| crystal | space group | functional | universal anisotropy index |
|---|---|---|---|
| Eu8SnP8Pb7 | P63mc, no. 186 | ML-DFT-r2SCAN | 0.210 |
| MnPd6Bi | P4/mmm | ML-DFT-r2SCAN | 0.74 |
| MgSO3 | Pnma | ML-DFT-r2SCAN | 0.273 |
| LiCu2Ga4 | P4/mmm, no. 123 | ML-DFT-r2SCAN | 1.02 |